Machine-learning estimates, not calculations

## HfO2 (space group Pca21), Re_Hf-Cr_i pair
ML-predicted HSE06 results
binding energy (positive if they attract) (Re_Hf(-5) + Cr_i(-2) → Re_Hf–Cr_i(-7)): -0.15 eV